Machine-learning estimates, not calculations

monoclinic HfO2 (P21/c), vacant Hf site beside Lu substituting for Hf
functional: surrogate HSE06
energy lowering upon pairing, Lu_Hf(-1) + v_Hf(0) → Lu_Hf–v_Hf(-1): 0.25 eV

3C-SiC, 1NN complex of substitutional Mg on the C site with Fe on the Si sublattice
functional: ML-predicted HSE06
association energy for Fe_Si(0) + Mg_C(+2) → Fe_Si–Mg_C(+2): 1.47 eV

rutile SnO2, Br_O-Si_Sn pair
functional: estimated HSE06
remark: shallow levels aren't counted
+3/+1 level, VBM-referenced: 0.41 eV

β-Ga2O3 (C2/m), zinc replacing a gallium atom next to interstitial sodium
functional: ML-predicted HSE06
pair binding energy for a Fermi level at the host's own trapped hole's level: -0.04 eV

β-Si3N4, single Si atom replacing N as a nearest neighbour of an interstitial Cr atom
functional: ML-predicted HSE06
remark: shallow levels aren't counted
ε(+3/+2) − E_V: 0.8 eV

alpha-Al2O3, Zr atom occupying an Al site beside Nb replacing an Al atom
functional: ML-predicted HSE06
defect-pair binding energy for Nb_Al(+2) + Zr_Al(+1) → Nb_Al–Zr_Al(+3): -0.71 eV

silicon, Ga_Si with a neighbouring V_Si in charge state +1
functional: estimated r2SCAN
activation energy for migration: 1.5 eV

zinc-blende GaAs, In_Ga-Si_Ga complex
functional: surrogate HSE06
binding energy of the complex formed via In_Ga(0) + Si_Ga(+1) → In_Ga–Si_Ga(+1): 0.02 eV

wurtzite ZnO, nearest-neighbour configuration of interstitial Be and the Zn vacancy
functional: ML-HSE06
remark: shallow levels aren't counted
location of ε(+1/0) above the valence band edge: 0.16 eV

Hf0.5Zr0.5O2 in hafnia's polar orthorhombic form, with Hf and Zr in alternate (001) planes, substitutional Cu on the Hf sublattice paired with an Y atom occupying a Hf site
functional: ML-HSE06
remark: shallow levels aren't counted
+2/+1 level relative to the VBM: 0.4 eV

zinc-blende AlAs (F-43m), nearest-neighbour configuration of the Sb_Al substitutional defect and Be occupying one Al site
functional: estimated HSE06
charge-conserving binding energy for Be_Al(-1) + Sb_Al(+2) → Be_Al–Sb_Al(+1): 0.72 eV

bixbyite In2O3, O interstitial in the first coordination shell of Be on the In sublattice
functional: surrogate HSE06
equilibrium binding energy at mid-gap: 1.34 eV

wurtzite GaN (P63mc), interstitial Fe next to interstitial H
functional: ML-predicted HSE06
binding energy with the Fermi level at the conduction band's bottom: 0.89 eV

cubic Y2O3, Al on Y's site next to C on O's site
functional: ML-predicted HSE06
energy gain upon Al_Y(0) + C_O(+4) → Al_Y–C_O(+4): 2.44 eV

monoclinic ZrO2, O monovacancy in the first coordination shell of B at a site normally held by Zr
functional: ML-HSE06
binding energy of the 0 complex: 1.03 eV

YF3, interstitial Cd atoms in the +2 charge state, orthorhombic
functional: surrogate r2SCAN
long-range migration barrier: 1.45 eV

bulk 2H-MoS2, one I atom in place of a host S atom and a vacant S site side by side
functional: ML-estimated HSE06
complex binding energy, I_S(+1) + v_S(-1) → I_S–v_S(0): 0.62 eV

zinc-blende GaSb, Ni_i-O_i complex
functional: ML-predicted HSE06
binding energy (positive if they attract) (Fermi level at the valence band's top): 0.22 eV

wurtzite AlN (P63mc), Ti replacing an Al atom beside Si on the N site
functional: surrogate HSE06
remark: shallow levels aren't counted
transition level above valence band (+2/+1): 1.5 eV

rutile GeO2 (P42/mnm), Te occupying one O site and the Na_Ge substitutional defect on neighbouring sites
functional: ML-HSE06
remark: shallow levels aren't counted
E(+3/+2) − E_VBM: 1.05 eV

BAs (F-43m), migration of interstitial Si, zinc-blende, charge +2
functional: surrogate r2SCAN
activation energy for migration: 1.56 eV

α-quartz SiO2, 1NN complex of interstitial Cu with the As-on-Si substitution
functional: estimated HSE06
complex binding energy, As_Si(0) + Cu_i(+1) → As_Si–Cu_i(+1): 0.97 eV

W (Im-3m), vacancy-assisted Ca on W sites (with V_W), bcc
functional: surrogate r2SCAN
migration enthalpy: 2.03 eV

zircon-type HfSiO4, Mg_Si-Sr_Si complex
functional: estimated HSE06
equilibrium binding energy at mid-gap: -1.23 eV

diamond-cubic Ge (Fd-3m), Ge interstitial with a single W atom replacing Ge as its nearest neighbour
functional: ML-predicted HSE06
binding energy of the +1 complex: 1.19 eV

Sc2O3 (Ia-3), interstitially diffusing C in charge state 0, bixbyite
functional: surrogate r2SCAN
migration energy: 2.34 eV

anatase (TiO2), one Be atom in place of a host Ti atom with a vacancy left by a missing O atom as its nearest neighbour
functional: ML-HSE06
remark: shallow levels aren't counted
thermodynamic +2/0 level above the valence band: 1.12 eV